## Ca8AuSb5 [I-4]
ML-r2SCAN results
m_e*: 2.60 mₑ

## Ge0.43Zr0.32Si0.25O2 glass
ML-r2SCAN with HSE06's shift results
remark: a learned potential made the glass; this method failed a lab check
estimated optical band gap E_g from the Tauc plot: 5.47 eV

## BeSi2As2 [I-4m2], (110) slab
ML-r2SCAN results
IP: 5.27 eV

## InTi4N5 [P3m1], (01-13) slab
ML-r2SCAN results
surface energy σ: 1.27 J/m^2

## CeScMoIN3 [F-43m]
ML-r2SCAN results
incompressibility: 130 GPa

## Cu3PSe2S2 [Pmn21], Tm incorporated on the Cu sublattice
an ML model of the study of a defect (r2SCAN, against HSE06's band edges) results
remark: further charges may be stable
ΔE_f of the defect at midgap under optimal growth conditions for its formation: 3.16 eV

## single-layer MoTe2 in contact with In(001)
ML-r2SCAN+rVV10 results
work of separation without relaxation: 0.41 J/m^2

## I4/mmm ZrH2(112) on P63mc AlN(10-10)
ML-r2SCAN+rVV10 with HSE06 band edges results
remark: this method failed a lab check
electron injection barrier: 2.22 eV

## BaZr0.5Ti0.5O3/PbSnO3 on Ba0.5Ca0.5Hf0.5Ti0.5O3(001)
an ML model of a dielectric-dependent hybrid with spin–orbit coupling results
remark: this method failed a lab check
valence band discontinuity ΔE_v (positive if higher in BaZr0.5Ti0.5O3): -0.59 eV

## single-layer WSe2 in contact with AuIn2(111)
ML-r2SCAN+rVV10 results
work of separation without relaxation: 0.39 J/m^2

## ErPt2 on an AlGaN2(0001) substrate
ML-r2SCAN results
interface energy: 1.06 J/m^2

## C14H14Cl2P2O4Zn [C2/c]
ML-r2SCAN+rVV10 results
E_f: -0.40 eV per atom